Estimates for ideal, clean interfaces

We ran ML-r²SCAN+rVV10 on Mo3Te4(10-11) grown on IrSi(011) and found that its separation work is 1.05 J/m². We ran ML-r²SCAN+rVV10 on LaPt2(111) grown on AlAs(110) (remark: this method failed a lab check: work of separation) and found that its separation work is 1.93 J/m². When Nb2C(100) grown on W5Si3(100) is calculated with ML-r²SCAN+rVV10, the separation work is 3.3 J/m². We ran ML-r²SCAN+rVV10 on Sb(0001) on HfSi(111) (FeB structure) (remark: this method has passed no lab check, and failed one on pairs that react) and found that its ideal work of separation (W_sep) is 1.08 J/m². We ran ML-r²SCAN+rVV10 on CoAl(110) grown on TbTe(100) and found that its separation work is 1.66 J/m². We ran ML-r²SCAN+rVV10 on TiSe2(0001) grown on AlB2-type YSi2(10-10) and found that its separation work is 0.45 J/m². When Cr(111) grown on InBi(001) is calculated with ML-r²SCAN+rVV10, the separation work is 2.07 J/m². We ran ML-r²SCAN+rVV10 on MgPd(111) grown on TaB2(10-11) and found that its separation work is 2.58 J/m². We ran ML-r²SCAN+rVV10 on AgCl(100) grown on IrAs3(100) and found that its separation work is 0.73 J/m². When Zn2SnO4(101) [spinel (111)] grown on Ba2TiO4(010) is calculated with ML-r²SCAN+rVV10, the separation work is 1.75 J/m². We ran ML-r²SCAN+rVV10 on Ni3S2(10-11) grown on TiAl(110) and found that its separation work is 3.11 J/m². When Mg(0001) grown on NbAu2(10-11) is calculated with ML-r²SCAN+rVV10, the separation work is 2.61 J/m².